Estimated by a model fitted to DFT

estimated r2SCAN+rVV10 run on CsCl-type NdZn(110) on top of zinc-blende AlSb(110) (remark: this method failed a lab check: work of separation) finished: work of separation = 1.68 J m-2
estimated r2SCAN+rVV10 run on Sr(001) on top of YTaO4(010) (remark: this method failed a lab check: a work of adhesion's change between two substrates) finished: work of separation = 0.87 J m-2
estimated r2SCAN+rVV10 run on orthorhombic Rb2Se3(010) on top of cubic CsPbCl3(100) finished: work of separation = 0.54 J m-2
estimated r2SCAN+rVV10 run on cubic LaPd3(100) on top of tetragonal SnO2(110) (remark: this method failed a lab check: work of separation) finished: work of separation = 2.27 J m-2
estimated r2SCAN+rVV10 run on orthorhombic PdSi(011) on top of L12 ThRh3(100) finished: work of separation = 4.73 J m-2
estimated r2SCAN+rVV10 run on Sc(0001) on top of BeO(11−20) (remark: this method failed a lab check: a work of adhesion's change between two substrates) finished: work of separation = 1.27 J m-2
estimated r2SCAN+rVV10 run on orthorhombic AuSn4(010) on top of bcc Cr(100) finished: work of separation = 2.64 J m-2
estimated r2SCAN+rVV10 run on cubic YMg(111) on top of trigonal ZrTe2(0001) finished: work of separation = 1.63 J m-2
estimated r2SCAN+rVV10 run on Im-3m Cs(100) on I-4 ZnGa2Te4(100) (remark: this method failed a lab check: work of separation) finished: work of separation = 1.14 J m-2
estimated r2SCAN+rVV10 run on P-3m1 NiTe2(0001) on Fm-3m Pt(111) finished: work of separation = 2.17 J m-2
estimated r2SCAN+rVV10 run on tetragonal InBi(102) on top of tetragonal NbPd3(101) finished: work of separation = 2.75 J m-2
estimated r2SCAN+rVV10 run on β′-NbRu(110) on top of rhombohedral CaCO3(0001) (remark: this method failed a lab check: work of separation) finished: work of separation = 1.13 J m-2